Formula; Theory; Valence band lineup (La2O3 measured from BiVO4) [eV]
La2O3 (0001) [P-3m1]/BiVO4 (010) [C2/c] interface; ML-r2SCAN+rVV10 with HSE06 band edges; 0.16